Estimates, from a fitted model

For each compound: ML-estimated elastic constant C44 [GPa]; ML-estimated volume per atom [Å³]
Cr₀.₁V₀.₉ | 34.9, 13.61
Co₃O₁₂Rh₂Si₃ | 72, 10.37
Li₀.₉₉Au₀.₀₁ | 8.8, 21.3
Mo3Sb2.63Te4.37 | 44.6, 24.4
PbMg₀.₅₈Nb₀.₄₂O₃ | 70, 12.98
Mo₀.₀₆Pd₀.₉₄ | 82, 14.76
Ce₂Zr | 22.9, 29.7
Sb6.05Te0.95Mo3 | 71, 22.5
Nb₂O₉Sr₃Zn | 55, 12.86
Cr₂GaO₄ | 86, 10.33
LaRh₅ | 74, 17.38
Mn₂.₄₃Fe₀.₄₇Ca₀.₁₂Sc₀.₂₉₇Al₁.₆₈₃Si₃O₁₂ (Ia3̄d) | 92, 9.97
LaRh | 25.9, 23.2
PtC | 75, 11.67
C₂MgS₆Sr | 17.2, 20.6
Sc2Ni4Al2Ru | 72, 14.03
Al₁₆Ba₃C₉N₆ | 93, 12.64
MnAs2 | 44.6, 17.56
Nb₂Rb | 9.3, 28.6
Ta₀.₈₁W₀.₁₉ | 87, 17.60
SrKF3 | 17.0, 18.83
SrMg₀.₇Ta₀.₃O₃ | 76, 12.65
NiTa | 93, 14.27
Mo₃Sb₃.₃₇Te₃.₆₃ | 62, 23.4